Learned estimates of DFT results (not simulated directly)

At the ML-r2SCAN level, LaIr5 on an AlGaAs2(001) substrate shows an energy per unit interface area of -0.48 J/m².